CaPd2GeAs (I4mm, #107); ML-r²SCAN; 66 component of the elastic stiffness tensor in Voigt notation: 17.6 GPa
In2Ni3Bi2SbS8 (Pm, #6); ML-r²SCAN; 66 component of the elastic stiffness tensor in Voigt notation: 30.8 GPa